ML-DFT (r2SCAN) predicts that a (10-10)-oriented BiPdLa surface (P63/mmc) has an adsorption energy of O by r2SCAN of -1.83 eV.
ML-HSE06+SOC gives the junction between AlAs and In0.0625Al0.875Ga0.0625As (substrate: AlAs0.75Sb0.25(001)) (remark: this method failed a lab check) an electron barrier from the first layer into the second of 0.08 eV.